Estimated by a model fitted to DFT

compound & functional & remark & result \\
\hline
F-43m TiCoSb(110) covered by Pm-3m Pd$_{3}$Sn(100) & estimated r²SCAN+rVV10 & this method failed a lab check: work of separation & interface separation energy 3.34 J m⁻² \\
F-43m CdTe(100) covered by Pm-3m TiRe(100) & estimated r²SCAN+rVV10 & this method failed a lab check: work of separation & interface separation energy 2.31 J m⁻² \\
Fd-3m ZnGa$_{2}$O$_{4}$(100) covered by I4/mmm TiGa$_{3}$(001) & estimated r²SCAN+rVV10 & this method failed a lab check: work of separation & interface separation energy 2.22 J m⁻² \\
F-43m BP(111)B covered by R-3m Bi$_{2}$Se$_{3}$(0001) & estimated r²SCAN+rVV10 & - & interface separation energy 0.32 J m⁻² \\
Fm-3m LiH(100) covered by P4$_{2}$/nmc ZrO$_{2}$(001) & estimated r²SCAN+rVV10 & - & interface separation energy 0.64 J m⁻² \\
P6/mmm NdGa$_{2}$(0001) covered by Fd-3m MgCu$_{2}$(111) & estimated r²SCAN+rVV10 & - & interface separation energy 2.64 J m⁻² \\
P-6m2 WN(10-10) covered by Fm-3m Pt(100) & estimated r²SCAN+rVV10 & - & interface separation energy 2.71 J m⁻² \\
Pm-3m VIr3(100) on R-3m Sb2Te2Se(0001) & estimated r²SCAN+rVV10 & this method failed a lab check: work of separation & interface separation energy 2.14 J m⁻² \\
I4/mmm La2O2Te(102) on Fm-3m NaCl(100) & estimated r²SCAN+rVV10 & - & interface separation energy 0.6 J m⁻² \\
R-3c LaAlO$_{3}$(01-12) covered by Pm-3m Sr$_{3}$SnO(100) & estimated r²SCAN+rVV10 & this method failed a lab check: work of separation & interface separation energy 1.35 J m⁻² \\
Fm-3m NiSi2(110) on Pa-3 MgSe2(100) & estimated r²SCAN+rVV10 & this method failed a lab check: work of separation & interface separation energy 0.75 J m⁻² \\
Pnma NiSi(001) covered by P-6m2 WC(10-10) & estimated r²SCAN+rVV10 & - & interface separation energy 3.52 J m⁻² \\
Pca2$_{1}$ ZrO$_{2}$(100) covered by Fm-3m Ar(100) & estimated r²SCAN+rVV10 & - & interface separation energy 0.21 J m⁻² \\
Pnma CaH$_{2}$(011) covered by P-6m2 NbN(10-10) & estimated r²SCAN+rVV10 & this method failed a lab check: work of separation & interface separation energy 1.55 J m⁻² \\
I-42d MgGeP$_{2}$(110) covered by I-42d MgSiAs$_{2}$(110) & estimated r²SCAN+rVV10 & - & interface separation energy 1.69 J m⁻² \\
I-42d CuAlSe$_{2}$(101) covered by P6/mmm NbB$_{2}$(10-11) & estimated r²SCAN+rVV10 & this method failed a lab check: work of separation & interface separation energy 1.12 J m⁻² \\
R-3c GaF$_{3}$(0001) covered by I4/mcm Ta$_{2}$Si(112) & estimated r²SCAN+rVV10 & this method failed a lab check: work of separation & interface separation energy 3.02 J m⁻² \\
Pca2$_{1}$ ZrO$_{2}$(110) covered by Pm-3n Mo$_{3}$Ge(110) & estimated r²SCAN+rVV10 & this method failed a lab check: work of separation & interface separation energy 2.46 J m⁻² \\
I-42d CdGeAs$_{2}$(100) covered by I4/mmm Pt$_{2}$Si(112) & estimated r²SCAN+rVV10 & this method failed a lab check: work of separation & interface separation energy 1.63 J m⁻² \\
P-3m1 CaMg$_{2}$As$_{2}$(0001) covered by P6$_{3}$mc ZnS(10-10) & estimated r²SCAN+rVV10 & - & interface separation energy 0.74 J m⁻² \\
Pm-3m Ti3AlC(111) on Pm-3m HoHg(111) & estimated r²SCAN+rVV10 & - & interface separation energy 2.93 J m⁻² \\
Pm-3m TbHg(110) on Im-3m Na(110) & estimated r²SCAN+rVV10 & - & interface separation energy 1.06 J m⁻² \\
Fm-3m LaH2(110) on P63/mmc Zr(0001) & estimated r²SCAN+rVV10 & - & interface separation energy 1.84 J m⁻² \\
Cd(0001)–Nb$_{2}$C(01−11) (anti-CdI2 structure) interface & estimated r²SCAN+rVV10 & this method has passed no lab check, and failed one on pairs that react & work of interfacial separation per unit area 2.08 J m⁻² \\
P4/mmm FePt(100) covered by P6$_{3}$/mcm Hf$_{5}$Ge$_{3}$(10-10) & estimated r²SCAN+rVV10 & - & interface separation energy 4.34 J m⁻² \\
Pm-3m LaCd(111) covered by P6$_{3}$/mmc Co(0001) & estimated r²SCAN+rVV10 & - & interface separation energy 2.75 J m⁻² \\
R-3m LaCuO$_{2}$(01-12) covered by P-3m1 ThCu$_{2}$P$_{2}$(10-11) & estimated r²SCAN+rVV10 & - & interface separation energy 1.17 J m⁻² \\
P6$_{3}$/mmc Be(0001) covered by P4/mbm YB$_{4}$(100) & estimated r²SCAN+rVV10 & - & interface separation energy 2.1 J m⁻² \\
R-3m PdCoO$_{2}$(0001) covered by Pnma Co$_{2}$Si(001) & estimated r²SCAN+rVV10 & - & interface separation energy 4.9 J m⁻² \\
C2/m Lu$_{2}$Si$_{2}$O$_{7}$(110) covered by Fm-3m HfN(100) & estimated r²SCAN+rVV10 & this method failed a lab check: work of separation & interface separation energy 1.81 J m⁻² \\
Pm-3m ScPt$_{3}$(100) covered by Fm-3m ScAs(100) & estimated r²SCAN+rVV10 & - & interface separation energy 3.02 J m⁻² \\
Fm-3m ZrN(100) covered by I4/mcm W$_{2}$B(101) & estimated r²SCAN+rVV10 & - & interface separation energy 3.33 J m⁻² \\